Q: What does ML-r²SCAN give for Zr7MoN8 (space group P-6)?
A: The E_form is -1.7 eV atom⁻¹.

Task: estimate the ML-r²SCAN+rVV10 result for Cs3O2 (space group Pmmn).
Answer: E_form -1.2 eV atom⁻¹